Surrogate-model predictions

Ru(0001)–SrMoO4(112) (scheelite type) interface by estimated r2SCAN+rVV10 (remark: this method failed a lab check: a work of adhesion's change between two substrates) => W_sep 1.02 J/m2
MoGe2(101) (Pnma) on HgCdTe2(100) (P-4m2) [zincblende (110)] by estimated r2SCAN+rVV10 (remark: this method failed a lab check: work of separation) => W_sep 1.1 J/m2